Estimates, from a fitted model

Columns: ML-estimated energy of formation [eV/atom]; ML-estimated Debye temperature [kelvin]; ML-estimated total thermal conductivity [W/(m K)]
Zr0.98V0.02Br3.23 | -1.6, 140, 1.01
NdK3La6O12 | -3.3, 340, 1.32
Sm5Ir4 | -0.69, 180, 7.4
IrZn2 | -0.26, 280, 35.0
CuLa | -0.15, 170, 20.1
CsGeH2 | -0.20, 160, 1.54
Ga11V3 | -0.16, 360, 5.6
SnSb3 | -0.03, 190, 14.5
PdBr | -0.36, 160, 8.1
Ti2Hg | -0.13, 300, 21.3
Ni4CsSe3 (space group P4/mmm, No. 123) | -0.50, 200, 8.8
CaEuSe2 | -2.3, 250, 2.92
K0.9Cs0.1Cl | -2.3, 210, 3.12
SrH2O2 | -2.0, 340, 8.1
BiSBr0.11Cl0.89 | -0.69, 160, 0.79
OsSn2 | -0.01, 280, 19.2
GeS3 | -0.35, 220, 3.42
Ru3Co2Si | -0.21, 410, 16.8
TaCd3 | 0.15, 250, 43.3
Au2Sn | -0.12, 160, 27.6
Sc3Cu | -0.17, 300, 3.39
SrSiF6 | -3.8, 370, 2.68
ZnSc4Ce2O10 | -3.7, 510, 2.85
Ni7Ge2 | -0.26, 430, 17.2
Pt2Li3 | -0.53, 290, 88
Mo2.05Pt1.95 (space group P6_3/mmc, No. 194) | -0.30, 410, 37.6
Ni2As2H4O9 | -1.3, 460, 3.70
Ti2Cs (space group I4/mmm, No. 139) | 0.15, 150, 5.2
Rb2Ba8Sb4W2O9 | -2.1, 200, 0.98
AlKPO4F | -3.1, 570, 2.86
GaIO (space group Pmmn, No. 59) | -1.5, 210, 3.83
AuCu3Se2 | -0.16, 180, 0.65